# Estimates from a network trained on simulations for possibly hypothetical materials (not simulated directly)

ML-HSE06+SOC predicts that In0.0625Al0.1875Ga0.75P/AlAs on ZnSe(001) (remark: this method failed a lab check) has a valence band lineup (In0.0625Al0.1875Ga0.75P measured from AlAs) of 0.12 eV. ML-DFT-r2SCAN gives a neutral S vacancy in Ti4SnS10 [P-421m] (S-rich) a formation energy E_f of 0.53 eV. ML-r2SCAN+rVV10 gives La6Sn2Ge [Amm2] an estimated energy band gap of 0.00 eV. ML-r2SCAN+rVV10 with HSE06 band edges gives P21/c MoO2(10-1) on I-43d Bi4Ge3O12(100) (remark: this method failed a lab check) a Schottky barrier Φn of 1.90 eV. ML-DFT-r2SCAN predicts that Fe2SiAg4GeS8 [I-42m] has an effective mass of holes of 3.7 mₑ. ML-r2SCAN+U gives CaHfF6 [Pm] an effective mass of holes of 8.6 mₑ. ML-DFT-r2SCAN gives AuBa deposited on a-HfO2 (remark: a learned potential made the glass) an unrelaxed interfacial separation energy per unit area of 1.93 J/m². ML-DFT-r2SCAN predicts that Al3TeRhS8 [P31c] has a high-frequency dielectric constant of 8.2. ML-r2SCAN+U predicts that Sc2SeO6 [P42/mnm] has a G of 100 GPa. ML-DFT-r2SCAN predicts that amorphous 84ZnO·16SiO2 (remark: a learned potential made the glass) has a static relative permittivity of 10.8. ML-r2SCAN+D3 predicts that a-Ge26Si10Te64 (remark: a learned potential made the glass) has a formation energy of 0.05 eV/atom. ML-DFT-r2SCAN gives SiO2/HfO2 (amorphous, oxide dipole layer with Ac/Y = 75/25) (remark: a learned potential made the glass; this method failed a lab check; the HfO2 is largely crystalline) a Vt shift of -0.562 V. ML-r2SCAN+rVV10 predicts that Pd(111) on Mo-ended Mo3Si(110) (A15 structure) (remark: this method failed a lab check) has a work of separation W_sep of 4.78 J/m². ML-DFT-r2SCAN gives Ag4Be10AuIn5S20 [I-4] a K0 of 79 GPa. ML-DFT-r2SCAN gives Sr2In3GaAs4 [P3m1] (at a temperature of 300 K) a kL (no isotope scattering) of 3.5 W/m-K. ML-DFT-r2SCAN predicts that In2Zr3OF12 [R-3m] has an estimated energy band gap of 3.52 eV.